# Approximate values from a learned model

[ML-DFT-r2SCAN] In3 Rh2 Y1 [#63]: visible light transmittance of a 10 nm film = 31.9 %
[ML-DFT-r2SCAN] Ag1 Ni7 [#69]: visible light transmittance of a 10 nm film = 23.1 %